{"formula": "β-AlGaO3/β-Al0.25In0.5Ga1.25O3, strained to β-Al0.5Ga1.5O3 (−201)", "xc": "an ML model of a dielectric-dependent hybrid+SOC", "remark": "this method failed a lab check", "hole barrier from the first layer into the second [eV]": -0.60}
{"formula": "Re9C (rhenium carbide)", "sg": "P2/m", "xc": "ML-r²SCAN", "plasma frequency [eV]": 5.57}
{"formula": "β-(Al0.75In0.25)2O3/β-Al0.75In0.25GaO3, strained to β-In0.25Ga1.75O3 (−201)", "xc": "an ML model of a dielectric-dependent hybrid+SOC", "remark": "this method failed a lab check", "hole barrier from the first layer into the second [eV]": -0.15}
{"formula": "intermetallic Au2Sc2Rh4Ga", "sg": "I4/mmm", "xc": "ML-r2SCAN, quasi-harmonic to first order", "mean linear thermal expansion at 300 K by r2SCAN [10⁻⁶/K]": 10.8}
{"formula": "MgZnCd2Si4P8", "sg": "I-4", "case": "B on P's site, in the growth that favours it most", "xc": "ML-r2SCAN with HSE06 band edges", "remark": "further charges may be stable", "formation energy with Fermi level in mid gap [eV]": 2.62}
{"formula": "CdHAsTeO6", "sg": "P-1", "xc": "ML-r²SCAN", "static dielectric constant": 10.9}
{"formula": "a-SiO2/a-HfO2 (oxide layer: 75% Cs + 25% Ta)", "xc": "ML-r²SCAN", "remark": "a learned potential made the glass; this method failed a lab check; the HfO2 is largely crystalline", "threshold shift [V]": -1.679}
{"formula": "Os3Ti on an amorphous zirconia substrate, with 7 interfacial O atoms per nm²", "xc": "ML-r²SCAN", "remark": "a learned potential made the glass", "unrelaxed work of separation [J/m²]": 3.33}
{"formula": "C12H8FeN10", "sg": "C2/m", "case": "(001) surface, from the bulk band edges", "xc": "ML-HSE06", "ionization energy [eV]": 5.53}
{"formula": "Ba8Se3S4", "sg": "C2/m", "xc": "ML-r2SCAN+rVV10", "formation energy [eV/atom]": -2.23}
{"formula": "indium(101)/calcium molybdate (001) (scheelite type)", "xc": "ML-r2SCAN+rVV10", "remark": "this method failed a lab check", "work of separation [J/m²]": 0.36}
{"formula": "Mn7V5O9F17", "sg": "Pna2_1", "xc": "ML-r2SCAN+U+rVV10", "hole mass [m_e]": 14.9}
{"formula": "t-ZrO2(100) deposited on tetragonal dysprosium oxytelluride (103)", "xc": "ML-r2SCAN+rVV10", "remark": "this method failed a lab check", "work of separation [J/m²]": 1.70}
{"formula": "Bi6Ti3MoO18 (bismuth titanium molybdenum oxide)", "sg": "P1", "case": "v_Ti", "xc": "ML-r2SCAN with HSE06 band edges", "remark": "further charges may be stable", "transition level above valence band (+1/0) [eV]": 0.87}
{"formula": "CoNb2O3 (cobalt niobium oxide)", "sg": "P4/mmm", "xc": "ML-r²SCAN", "bulk modulus [GPa]": 236}
{"formula": "In2UN4 (indium uranium nitride)", "sg": "Fd-3m", "xc": "ML-r²SCAN", "hole mass [m_e]": 1.31}
{"formula": "CsRbCl2 (cesium rubidium chloride)", "sg": "P4/nmm", "xc": "ML-r2SCAN and r2SCAN+rVV10", "electronic permittivity": 2.33}
{"formula": "Hf5Si2Bi", "sg": "I4/mcm", "case": "(001)-oriented surface", "xc": "ML-r²SCAN", "work function [eV]": 4.01}
{"formula": "KIn2NbO6 (potassium indium niobium oxide)", "sg": "C2/m", "xc": "ML-HSE06", "predicted band gap [eV]": 4.35}
{"formula": "intermetallic SrMg2Zn2", "sg": "I4/mmm", "xc": "ML-r²SCAN", "formation energy [eV/atom]": -0.16}
{"formula": "Na3CoRh2Se6 (sodium cobalt rhodium selenide)", "sg": "C2/m", "xc": "ML-r²SCAN", "formation energy [eV/atom]": -0.78}
{"formula": "Y2O2(O2)", "sg": "C2/m", "xc": "ML-r²SCAN", "bulk modulus [GPa]": 156}
{"formula": "W3SnCN", "sg": "P-3m1", "xc": "ML-r²SCAN", "plasma frequency [eV]": 4.34}
{"formula": "MgHfCl6 (magnesium hafnium chloride)", "sg": "R3", "xc": "ML-r2SCAN+U", "formation energy [eV/atom]": -2.12}